These calculated values have been blurred a little, so none is exact.

Approximate HSE06 hybrid DFT puts the metastable charge-state transition level (+/2+) referenced to the VBM for a substitutional Mg impurity at the Hf site complexed with the O vacancy in baddeleyite-type hafnium(IV) oxide (remark: the host may rearrange around Mg_Hf–v_O(+2)) at 1.26 eV.
Property: metastable charge-state transition level (2+/3+) referenced to the VBM; system: a substitutional F impurity at the O site complexed with a substitutional N impurity at the O site in rutile tin(IV) oxide; approximate HSE06 hybrid DFT value: about 0.7 eV.
System: a substitutional W impurity at the Hf site complexed with the Hf vacancy in ordered Hf0.5Zr0.5O2 (Pc, modeled as an ordered alloy) (remark: the host may rearrange around W_Hf–v_Hf(+1); W_Hf–v_Hf can rearrange into a lower defect; a level of W_Hf–v_Hf may be missing); functional: approximate PBE0; metastable charge-state transition level (0/+) referenced to the VBM: 1.9 eV.
For C on N's site next to interstitial F in wurtzite GaN (P63mc) (remark: C_N–F_i can rearrange into a lower defect), we find the approximate r2SCAN meta-GGA metastable charge-state transition level (2−/−) referenced to the VBM to be about 0.7 eV.
The approximate r2SCAN meta-GGA number for the metastable charge-state transition level (5−/4−) referenced to the VBM of a substitutional C impurity at the Al site complexed with a substitutional C impurity at the Al site in α-aluminum(III) oxide (remark: C_Al–C_Al(-4) may not be converged) is about 6.60 eV.
Here the metastable charge-state transition level (0/+) referenced to the VBM for a substitutional N impurity at the O site complexed with Li in an interstitial position in m-hafnium(IV) oxide is given by approximate PBE0 as 1.90 eV.
In this work, the metastable charge-state transition level (2+/3+) referenced to the VBM for a substitutional C impurity at the O site complexed with a substitutional Mg impurity at the Hf site in ordered Hf0.5Zr0.5O2 (Pc, modeled as an ordered alloy) at the approximate r2SCAN meta-GGA level is 1.15 eV.
